Surrogate-model predictions

compound  method  remark  W_sep [J m-2]
P63/mmc erbium (10-10) on Cmcm La3TaO7 (100)  surrogate r²SCAN+rVV10  this method failed a lab check: work of separation  1.88
Fm-3m palladium (100) on F-43m beryllium sulfide (110)  surrogate r²SCAN+rVV10  this method failed a lab check: work of separation  1.52
R-3m B13C2 (01-12) on Im-3m sodium (111)  surrogate r²SCAN+rVV10  -  1.85
P63/mmc Re(10-10) on P-3m1 SrMg2As2(10-11)  surrogate r²SCAN+rVV10  this method failed a lab check: work of separation  1.71
Pm-3m YPt3 (110) on I4/m Ti5Se4 (100)  surrogate r²SCAN+rVV10  -  2.54
Pm-3m Ti3AlC (100) on I4/mmm SrGa4 (112)  surrogate r²SCAN+rVV10  -  2.16
P6/mmm NbAu2(10-11) on I4/mcm Zr2Si(001)  surrogate r²SCAN+rVV10  -  3.72
P63/mmc titanium (0001) on R-3m MgAl2Se4 (0001)  surrogate r²SCAN+rVV10  this method failed a lab check: work of separation  0.95